stack of two TaTe2 monolayers | ML-r2SCAN+rVV10 (remark: this method failed a lab check) | ideal work of separation: 0.413 J/m2
stack of two NaB(OH)4 monolayers | ML-r2SCAN+rVV10 (remark: this method failed a lab check) | ideal work of separation: 0.563 J/m2